{"compound": "triclinic As4Mo2O23Si4", "space_group": "P-1, no. 2", "method": "ML-r2SCAN+U and HSE06", "ε∞": 2.8}
{"compound": "RbNaF2", "space_group": "P63/mmc", "method": "ML-r²SCAN", "r2SCAN electronic dielectric constant": 2.0}
{"compound": "rhombohedral AlHo6O18ScSr6", "space_group": "R-3, no. 148", "method": "ML-r2SCAN0", "ε∞": 3.3}
{"compound": "hexagonal HPSn", "space_group": "P6_3mc, no. 186", "method": "ML-HSE06, on the structure from r2SCAN+rVV10", "ion-clamped dielectric constant from the HSE06 hybrid functional": 9}
{"compound": "Cs2TiMo3O12", "space_group": "R-3m", "method": "ML-r²SCAN", "r2SCAN electronic dielectric constant": 5.1}
{"compound": "monoclinic H8RbSi3", "space_group": "P2_1/m, no. 11", "method": "ML-HSE", "ε∞": 3.1}
{"compound": "monoclinic Al12CdO24Sn5", "space_group": "Pm, no. 6", "method": "ML-r²SCAN", "r2SCAN electronic dielectric constant": 3.4}
{"compound": "monoclinic GaLi19O18Si2", "space_group": "P2_1/c, no. 14", "method": "ML-r2SCANh", "ε∞": 2.6}
{"compound": "monoclinic O6Sr3W", "space_group": "P2_1/c, no. 14", "method": "ML-r²SCAN", "r2SCAN electronic dielectric constant": 3.9}
{"compound": "triclinic AgIn2NaO16W4", "space_group": "P-1, no. 2", "method": "ML-HSE", "ε∞": 4.2}
{"compound": "tetragonal NiO10W3", "space_group": "I4_1/a, no. 88", "method": "ML-r²SCAN", "r2SCAN electronic dielectric constant": 5.1}
{"compound": "La7Tl22SbO45", "space_group": "P21/c", "method": "ML-HSE06, on the structure from r2SCAN+U", "ε∞": 5.2}